formula & method & rigid work of separation [J/m²] \\
\hline
1L GeS/HfSiS & ML-r2SCAN+rVV10 & 0.32 \\
1L α-In$_2$Se$_3$ (tetrahedral In down)/Sb(01-12) & ML-r2SCAN+rVV10 & 0.28 \\
1L phosphorene/Co(10-10) & ML-r2SCAN+rVV10 & 3.82 \\
1L α-In$_2$Se$_3$ (octahedral In down)/Al(110) & ML-r2SCAN+rVV10 & 1.70 \\
1L SnO/Sn(100) & ML-r2SCAN+rVV10 & 0.36 \\
1L phosphorene/HfSiS & ML-r2SCAN+rVV10 & 0.31 \\
1L PdSe$_2$/HfSiS & ML-r2SCAN+rVV10 & 0.27 \\
1L GaS/TaN(110) & ML-r2SCAN+rVV10 & 2.82 \\
1L GeSe/Ta(110) & ML-r2SCAN+rVV10 & 4.73 \\
1L PdSe$_2$/IrO$_2$(110) & ML-r2SCAN+rVV10 & 1.06 \\
1L Sb$_2$Te$_3$/Pb(100) & ML-r2SCAN+rVV10 & 0.40 \\
1L MoSSe (S side down)/Rh(111) & ML-r2SCAN+rVV10 & 1.65 \\